{"compound": "Mg3BN3", "space_group": "P63/mmc", "system": "(10-10) surface", "method": "ML-r²SCAN+rVV10", "valence band maximum below the vacuum level [eV]": 3.89}
{"compound": "trigonal SnGe3O8(11-20)", "space_group": "#154", "method": "ML-r²SCAN", "valence band maximum below the vacuum level [eV]": 8.02}
{"compound": "hexagonal C2O(0001)", "space_group": "#194", "method": "ML-r²SCAN+rVV10", "valence band maximum below the vacuum level [eV]": 5.99}
{"compound": "rhombohedral Sr2C3N(0001)", "space_group": "#146", "method": "ML-r²SCAN+rVV10", "valence band maximum below the vacuum level [eV]": 2.94}